Estimated by a model fitted to DFT

[surrogate HSE06] hexagonal La2O3, nearest-neighbor pair of Ta on the La site and Al on the La site (remark: shallow levels aren't counted): transition level for -1/-2 relative to the VBM = 5.05 eV
[estimated HSE06] β-Ga2O3, In at a site normally held by Ga in the first coordination shell of one Mn atom in an interstitial position (remark: shallow levels aren't counted): energy of the +3/+2 transition above the valence band top = 1.3 eV